Estimates for ideal, clean interfaces

compound	theory	remark	work of separation [J m⁻²]
gold(001) on an anti-anatase-structured dimolybdenum nitride (101) substrate	ML-estimated r2SCAN+rVV10	this method has passed no lab check, and failed one on pairs that react	2.51
cubic indium phosphide (110) with an orthorhombic silver copper sulfide (010) overlayer	ML-estimated r2SCAN+rVV10	-	0.94
hexagonal SrAgP(10-10) with a cubic Ba3SnO(100) overlayer	ML-estimated r2SCAN+rVV10	this method failed a lab check: work of separation	0.95
P-421m BaTe3(100) on F-43m InP(110)	ML-estimated r2SCAN+rVV10	-	0.44
cubic boron nitride (100) with a cubic zirconium oxysulfide (100) overlayer	ML-estimated r2SCAN+rVV10	-	2.17
Pm-3m LuPd(110) on Im-3 IrAs3(110)	ML-estimated r2SCAN+rVV10	this method failed a lab check: work of separation	2.56
Cu3Au(111) on a Zr-terminated orthorhombic perovskite-structured strontium zirconate (101) substrate	ML-estimated r2SCAN+rVV10	this method failed a lab check: a work of adhesion's change between two substrates	1.05
cubic lead selenide (100) with a cubic PrPt2(100) overlayer	ML-estimated r2SCAN+rVV10	this method failed a lab check: work of separation	1.59
tetragonal CaGeN2(100) with an orthorhombic dimolybdenum carbide (010) overlayer	ML-estimated r2SCAN+rVV10	this method failed a lab check: work of separation	3.27
cubic calcium pyroniobate (110) with a cubic Ti3InN(110) overlayer	ML-estimated r2SCAN+rVV10	this method failed a lab check: work of separation	2.17
cubic lithium zinc phosphide (110) with a cubic aluminum phosphide (110) overlayer	ML-estimated r2SCAN+rVV10	-	1.84
P-6m2 WC(10-10) on Fm-3m La(111)	ML-estimated r2SCAN+rVV10	-	3.86